Wherever a method is named below, the value is a machine-learned estimate of what it would give, not a calculation or measurement. Some random noise has been added.

The pairing energy (neutral pair from neutral constituents, positive = bound) that estimated HSE assigns to the (V_Ga–Ta_In) defect complex in CuAu-type In0.5Ga0.5As (an ordered alloy) is 1.5 eV.
What does estimated r²SCAN give for the interface segregation energy of interstitial Na at the molybdenum disilicide/germanium(111) interface (remark: an idealized interface)? about -0.2 eV.
The predicted relaxed work of separation for the interface between CuPd(110) and tungsten dioxide (100) containing 4.5e14 H atoms per square centimetre (remark: not checked against measurements), using estimated r²SCAN, is 1.1 J m-2.
Checked the estimated r²SCAN segregation energy (negative when the best interface site is more stable than a site inside the semiconductor) for the manganese monosilicide (FeSi type)/SiGe(100) interface with one Ru atom in an interstitial position (remark: an idealized interface) and got about -1.76 eV.
The estimated HSE data give the E_bind (neutral pair from neutral constituents, energy released on pairing) for a defect pair of strontium at the silicon position and an interstitial cobalt atom in zinc blende Si0.5Ge0.5 (F-43m, cubic, alloy in an ordered configuration) as 2.3 eV.
Within estimated HSE, the complex binding energy (positive means attraction) for neutral pair from neutral constituents for Pd on Si's site next to Se on O's site in α-quartz SiO2 (P3221) comes to about 2.82 eV.
Within the estimated HSE approximation, the interstitial-to-cluster binding energy for the defect in Si made by adding one Ta atom in an interstitial position to a complex of one vacancy and one Bi on adjoining lattice sites (remark: all defects neutral) takes the value 2.7 eV.
If estimated HSE is used for the manganese-lanthanum pair (MnTi–LaTi) in anatase (titanium dioxide), the resulting E_bind (neutral defects, energy released on pairing) is 1.0 eV.
The estimated HSE attachment energy (one extra neutral interstitial joining a neutral cluster, positive if bound) for a single Au interstitial bound to a dopant-vacancy complex of composition Bi4V in diamond-cubic Ge (Fd-3m) is 0.91 eV.
The value we adopt for the estimated r²SCAN segregation energy (dopant energy at the best interface site minus that inside the semiconductor) of pentatungsten trisilicide on silicon(111) with substitutional S at the interface (remark: an idealized interface) is -2.16 eV.
Evaluating the bulk-to-interface segregation energy for Bi occupying one Si site placed at the Hf2Ni (relaxed from COD 1524523)-on-silicon(100) interface (remark: an idealized interface) with estimated r²SCAN gives -0.9 eV.
Within the estimated HSE approximation, the complex binding energy for neutral pair from neutral constituents (isolated defects minus complex) for the carbon–carbon complex (Cᵢ–C_O) in tetragonal stannous oxide takes the value 2.4 eV.
The entry for the cobalt(0001)/lithium fluoride (001) boundary decorated with 6.3e14 atoms/cm² of S (remark: not checked against measurements) records the estimated r²SCAN relaxed film-substrate work of separation as 0.28 J m-2.
Result for Ba on Al's site next to Se on O's site in α-Al2O3 (R-3c), estimated HSE level, E_b for neutral defects (energy cost of separating the pair): 0.9 eV.
If you need the binding energy (positive means attraction) for neutral defects for the (Cr$_{Ge}$ + Fe$_{Ge}$) complex in Ge (germanium), estimated HSE gives about 1.48 eV.
Applied to the P-on-Si substitution at the buried interface of ScPt3 (relaxed from COD 1523300)-covered silicon(100) (remark: an idealized interface), estimated r²SCAN gives the segregation energy (best interface site versus semiconductor bulk, negative values favour pile-up) as -0.94 eV.
As for palladium(001) in contact with polar orthorhombic hafnia-structured zirconia(110) across an interface containing O at 0.81 monolayer coverage (remark: not checked against measurements), the impurity-modified work of separation with estimated r²SCAN comes out at 0.1 J m-2.
